A fitted model's guesses (not simulated directly):

Sn2NiMoO6 (C2/m) was studied in ML-r2SCAN+U, where its estimated E_g^dir equals 1.26 eV.
Within ML-r²SCAN, Ni4Co2Rh (R-3m) is found to have a lightness in the CIE L*a*b* color space of 86.0.